{"compound": "Cs5Nb2S4Br9", "space_group": "Immm", "method": "ML-r²SCAN+rVV10", "mean electron effective mass [m_e]": 6}
{"compound": "Ni2GaSi3", "space_group": "R-3m", "system": "(11-26) surface", "method": "ML-r2SCAN", "work function [eV]": 4.7}